Approximate values from a learned model for known or invented materials (not calculations)

formula; space group; method; bulk resistivity at room temperature [uOhm cm]
Sr6In2O; Fm-3m, No. 225; ML-DFT-r2SCAN; 75
Cr5Mo2W3N10; Amm2; ML-DFT-r2SCAN; 35
SrCu2Al2; P4/nmm, No. 129; ML-PBEsol + SOC; 20
ZrTiMn2; Fm-3m, No. 225; ML-DFT-PBEsol; 34
Gd3InIr3Pd2; P4/mmm, No. 123; ML-DFT-PBEsol; 24
GdTm6Al3Cd7In2; P42/mnm; ML-DFT-r2SCAN; 44
Ba3Co2Ge2C4; C2/m, No. 12; ML-DFT-PBEsol; 73
MoRu3Be5; I4mm, No. 107; ML-DFT-PBEsol; 21
Cr3FeB12Pt2; Cm, No. 8; ML-DFT-PBEsol; 29
Sc4SbPS2; I4/mmm; ML-DFT-r2SCAN; 31
Hf2InP; R3m, No. 160; ML-PBEsol + SOC; 28
Zn3Mg; Amm2, No. 38; ML-PBEsol + SOC; 7